Machine-learning estimates, not calculations

{"formula": "β-Si3N4", "case": "Y–B defect pair (Y_{Si}–B_{Si})", "xc": "ML-HSE", "remark": "shallow levels aren't counted", "transition level ε(−1/0) measured from the VBM [eV]": 1.12}
{"formula": "monoclinic HfO2", "sg": "P21/c", "case": "W on Hf's site next to interstitial Ni", "xc": "ML-predicted HSE", "remark": "shallow levels aren't counted", "transition level ε(+2/+3) measured from the VBM [eV]": 2.34}
{"formula": "h-BN", "case": "Hf–Ag defect pair (Hf_{B}–Ag_{B})", "xc": "surrogate HSE", "remark": "shallow levels aren't counted", "transition level ε(−1/0) measured from the VBM [eV]": 2.28}
{"formula": "2H-MoS2", "sg": "P63/mmc", "case": "Cl on S's site next to W on Mo's site", "xc": "surrogate HSE", "remark": "shallow levels aren't counted", "transition level ε(0/+1) measured from the VBM [eV]": 0.82}
{"formula": "CaF2", "sg": "Fm-3m, cubic", "case": "Co–Cl defect pair (Co_{i}–Cl_{F})", "xc": "estimated HSE", "remark": "shallow levels aren't counted", "transition level ε(+1/+2) measured from the VBM [eV]": 3.95}
{"formula": "α-Ge", "case": "C–In defect pair (C_{i}–In_{Ge})", "xc": "ML-estimated HSE", "remark": "shallow levels aren't counted", "transition level ε(−1/0) measured from the VBM [eV]": 0.46}
{"formula": "α-quartz SiO2", "case": "Li–As defect pair (Li_{i}–As_{O})", "xc": "ML-estimated HSE", "remark": "shallow levels aren't counted", "transition level ε(+2/+3) measured from the VBM [eV]": 0.58}
{"formula": "zinc-blende GaAs", "sg": "F-43m, cubic", "case": "Y–Ga defect pair (Y_{Ga}–Ga_{As})", "xc": "ML-predicted HSE", "remark": "shallow levels aren't counted", "transition level ε(−2/−1) measured from the VBM [eV]": 0.9}
{"formula": "4H-SiC", "case": "F–B defect pair (F_{i}–B_{C})", "xc": "ML-estimated HSE", "remark": "shallow levels aren't counted", "transition level ε(0/+1) measured from the VBM [eV]": 0.87}
{"formula": "wurtzite GaN", "sg": "P63mc, hexagonal", "case": "Zr–Ge defect pair (Zr_{Ga}–Ge_{Ga})", "xc": "ML-estimated HSE", "remark": "shallow levels aren't counted", "transition level ε(+1/+2) measured from the VBM [eV]": 3.16}
{"formula": "cubic Y2O3", "sg": "Ia-3, cubic", "case": "La–As defect pair (La_{Y}–As_{Y})", "xc": "ML-predicted HSE", "remark": "shallow levels aren't counted", "transition level ε(−3/−2) measured from the VBM [eV]": 5.36}
{"formula": "zinc-blende InP", "case": "Se–Ga defect pair (Se_{P}–Ga_{P})", "xc": "ML-estimated HSE", "remark": "shallow levels aren't counted", "transition level ε(−1/0) measured from the VBM [eV]": 0.88}
{"formula": "cubic CdTe", "case": "F–Li defect pair (F_{i}–Li_{Cd})", "xc": "surrogate HSE", "remark": "shallow levels aren't counted", "transition level ε(−1/0) measured from the VBM [eV]": 0.63}
{"formula": "tetragonal SrTiO3", "sg": "I4/mcm", "case": "C on O's site next to N on O's site", "xc": "estimated HSE", "remark": "shallow levels aren't counted", "transition level ε(+3/+5) measured from the VBM [eV]": 1.9}
{"formula": "bixbyite In2O3", "sg": "Ia-3, cubic", "case": "Li–Mo defect pair (Li_{i}–Mo_{In})", "xc": "ML-predicted HSE", "remark": "shallow levels aren't counted", "transition level ε(+2/+3) measured from the VBM [eV]": 1.99}
{"formula": "2H-WSe2", "case": "F–Zn defect pair (F_{i}–Zn_{W})", "xc": "ML-HSE", "remark": "shallow levels aren't counted", "transition level ε(−2/−1) measured from the VBM [eV]": 0.84}